Machine-learning estimates, not calculations

ML-estimated r²SCAN+rVV10 run on Sn(100) on zinc blende-structured BN(110) (remark: this method failed its lab check) finished: work of separation = 0.54 J/m^2
ML-estimated r²SCAN+rVV10 run on P63mc GaN(11-20) on Fm-3m K2Te(110) finished: work of separation = 0.52 J/m^2
ML-estimated r²SCAN+rVV10 run on ThNi2(10-11) (P6/mmm) deposited on LuIr2(100) (Fd-3m) finished: work of separation = 3.62 J/m^2
ML-estimated r²SCAN+rVV10 run on Fd-3m YPt2(100) on P4/mmm FeNi(001) finished: work of separation = 3.62 J/m^2
ML-estimated r²SCAN+rVV10 run on Immm Li2PdO2(001) on Fddd Ag2SO4(111) finished: work of separation = 0.86 J/m^2
ML-estimated r²SCAN+rVV10 run on Ca(001) on BaO-terminated BaSnO3(001) (remark: this method failed a lab check: a work of adhesion's change between two substrates) finished: work of separation = 0.97 J/m^2
ML-estimated r²SCAN+rVV10 run on Ca(100) (Fm-3m) deposited on Mo3Si(100) (Pm-3n) finished: work of separation = 2.29 J/m^2
ML-estimated r²SCAN+rVV10 run on Mo2C(101) (Pbcn) deposited on Rb2SnCl6(111) (Fm-3m) (remark: this method failed a lab check: work of separation) finished: work of separation = 1.7 J/m^2
ML-estimated r²SCAN+rVV10 run on V3B4(001) (Immm) deposited on NdCd(100) (Pm-3m) finished: work of separation = 3.1 J/m^2
ML-estimated r²SCAN+rVV10 run on Nb2AlC(0001) (P6_3/mmc) deposited on CuAlS2(103) (I-42d) (remark: this method failed a lab check: work of separation) finished: work of separation = 2.96 J/m^2
ML-estimated r²SCAN+rVV10 run on I4/mmm WSi2(001) on R32 Ni3S2(01-12) finished: work of separation = 3.31 J/m^2
ML-estimated r²SCAN+rVV10 run on P-3m1 PdTe2(0001) on Pm-3n Mo3Ga(111) finished: work of separation = 3 J/m^2